According to ML-DFT (r2SCAN), melt-quenched amorphous Hf0.33Al0.29Si0.24Ta0.14O1.925 (remark: a learned potential made the glass) has a static dielectric constant of 10.9.
According to ML-DFT (r2SCAN), melt-quenched amorphous Ag10Ge22S37Te31 (remark: a learned potential made the glass) has a static dielectric constant of 16.7.
At the ML-DFT (r2SCAN) level, melt-quenched amorphous Si0.51La0.42Al0.07O1.755 (remark: a learned potential made the glass) shows a static dielectric constant of 12.4.
At the ML-DFT (r2SCAN) level, melt-quenched amorphous Ti0.78Li0.22O1.67 (remark: a learned potential made the glass) shows a static dielectric constant of 27.5.
According to ML-DFT (r2SCAN), melt-quenched amorphous Hf0.52Y0.48O1.76 (remark: a learned potential made the glass) has a static dielectric constant of 19.3.
At the ML-DFT (r2SCAN) level, amorphous Ta49Hf43Si8 oxide (remark: a learned potential made the glass) shows a static dielectric constant of 16.4.
According to ML-DFT (r2SCAN), amorphous Ge25Ca58S17 (remark: a learned potential made the glass) has a static dielectric constant of 15.7.
According to ML-DFT (r2SCAN), melt-quenched amorphous Zn0.74Y0.16Sn0.06W0.04O1.22 (remark: a learned potential made the glass) has a static dielectric constant of 15.1.
According to ML-DFT (r2SCAN), amorphous Te83N17 oxide (remark: a learned potential made the glass) has a static dielectric constant of 23.2.
According to ML-DFT (r2SCAN), melt-quenched amorphous Al0.81Sc0.19O1.5 (remark: a learned potential made the glass) has a static dielectric constant of 10.4.
At the ML-DFT (r2SCAN) level, melt-quenched amorphous Al0.87La0.07Si0.06O1.53 (remark: a learned potential made the glass) shows a static dielectric constant of 9.5.
At the ML-DFT (r2SCAN) level, amorphous Te69Si26Zr5 oxide (remark: a learned potential made the glass) shows a static dielectric constant of 15.4.
At the ML-DFT (r2SCAN) level, melt-quenched amorphous Hf0.6Nb0.4O2.2 (remark: a learned potential made the glass) shows a static dielectric constant of 20.2.
At the ML-DFT (r2SCAN) level, melt-quenched amorphous Bi0.63Mg0.37OxNy (N/(N+O) = 0.33) (remark: a learned potential made the glass) shows a static dielectric constant of 21.6.
At the ML-DFT (r2SCAN) level, amorphous Hf51Ge49 oxynitride with 50% N (remark: a learned potential made the glass) shows a static dielectric constant of 17.3.
According to ML-DFT (r2SCAN), melt-quenched amorphous Al0.92Zr0.08O1.54 (remark: a learned potential made the glass) has a static dielectric constant of 9.6.
At the ML-DFT (r2SCAN) level, melt-quenched amorphous Zr0.49Y0.22Ca0.2Ge0.09O1.69 (remark: a learned potential made the glass) shows a static dielectric constant of 18.8.
According to ML-DFT (r2SCAN), melt-quenched amorphous Hf0.81Zr0.19OxNy (N/(N+O) = 0.17) (remark: a learned potential made the glass) has a static dielectric constant of 22.4.
According to ML-DFT (r2SCAN), melt-quenched amorphous Ti0.69Te0.31O2 (remark: a learned potential made the glass) has a static dielectric constant of 26.7.
According to ML-DFT (r2SCAN), melt-quenched amorphous Hf0.42Ta0.33Ge0.25O2.165 (remark: a learned potential made the glass) has a static dielectric constant of 14.6.
According to ML-DFT (r2SCAN), melt-quenched amorphous As18Ge62Te20 (remark: a learned potential made the glass) has a static dielectric constant of 25.2.
At the ML-DFT (r2SCAN) level, amorphous Zr41Hf35Ti24 oxide (remark: a learned potential made the glass) shows a static dielectric constant of 23.0.
According to ML-DFT (r2SCAN), melt-quenched amorphous Te0.75Ta0.21Nb0.04O2.125 (remark: a learned potential made the glass) has a static dielectric constant of 23.9.
According to ML-DFT (r2SCAN), melt-quenched amorphous Hf0.78Al0.13Bi0.09OxNy (N/(N+O) = 0.73) (remark: a learned potential made the glass) has a static dielectric constant of 24.8.
According to ML-DFT (r2SCAN), amorphous Si72Sr22Y6 oxide (remark: a learned potential made the glass) has a static dielectric constant of 6.80.
At the ML-DFT (r2SCAN) level, melt-quenched amorphous Mg0.57Zn0.29B0.14O1.07 (remark: a learned potential made the glass) shows a static dielectric constant of 9.9.
According to ML-DFT (r2SCAN), melt-quenched amorphous Al0.52Ge0.48O1.74 (remark: a learned potential made the glass) has a static dielectric constant of 8.3.
At the ML-DFT (r2SCAN) level, melt-quenched amorphous Si0.47B0.38Zr0.15O1.81 (remark: a learned potential made the glass) shows a static dielectric constant of 5.14.
At the ML-DFT (r2SCAN) level, amorphous Zn62Ge25Ga13 oxide (remark: a learned potential made the glass) shows a static dielectric constant of 11.4.
At the ML-DFT (r2SCAN) level, melt-quenched amorphous Si0.91La0.09OxNy (N/(N+O) = 0.23) (remark: a learned potential made the glass) shows a static dielectric constant of 6.51.
At the ML-DFT (r2SCAN) level, melt-quenched amorphous Al0.57K0.34Si0.09O1.205 (remark: a learned potential made the glass) shows a static dielectric constant of 7.12.
According to ML-DFT (r2SCAN), melt-quenched amorphous Pb0.42Hf0.3Zr0.28O1.58 (remark: a learned potential made the glass) has a static dielectric constant of 21.9.